# Values estimated by a neural network for possibly hypothetical materials

Calculations on Sr2NiWO6 (I4/m) with ML-r²SCAN+U yield a ZPE of 60.0 meV/atom.

With ML-r²SCAN+U, we obtain for BiCoNiO6 (P42nm) a ZPE of 68.6 meV/atom.

With ML-DFT-r2SCAN, we obtain for CaSr2F6 (I4/mmm) a ZPE of 42.5 meV/atom.

Calculations on KGaSn (P4/nmm) with ML-r²SCAN+rVV10 yield a ZPE of 20.6 meV/atom.